Estimates from a network trained on simulations for materials that may not exist (not simulated directly)

| compound | symmetry | functional | remark | result |
|---|---|---|---|---|
| NbNiP | Pnma | ML-DFT (r2SCAN) | without LO-TO splitting | highest zone-center phonon 404 cm-1 |
| (001) orthorhombic Zn3Y surface | Pmmn | an ML model of the study of adsorption in HSE06+D4 (starting from r2SCAN's structures) | - | adsorption energy of CO by HSE06+D4 -1.38 eV |
| amorphous Ti65Sc18Nb17 oxide | - | ML-r2SCAN with HSE06's shift | a learned potential made the glass; this method failed a lab check | predicted Tauc gap 4.11 eV |
| GaSb/In0.75Al0.25As0.5625Sb0.4375 heterostructure grown on In0.625Ga0.375As0.4375P0.5625(110) | - | ML-HSE06+SOC | this method failed a lab check | electron barrier from the first layer into the second -0.30 eV |
| Sc5Si3 on a Si (100) substrate, with interfacial Cl | - | ML-r2SCAN with HSE06 band edges | this method failed a lab check | electron barrier 0.20 eV |
| largely disordered Tl3Ta/a-HfSiO4 | - | ML-DFT (r2SCAN) | a learned potential made the glass; this method failed a lab check | effective work function 4.08 eV |
| C10H14O3Se | P-1 | ML-DFT (r2SCAN) | - | electronic permittivity 2.77 |
| P-43m Cu3VSe4(100) on Fd-3m Si(111), fit 2 | - | ML-r2SCAN+rVV10 | this method failed a lab check | work of separation 1.14 J/m² |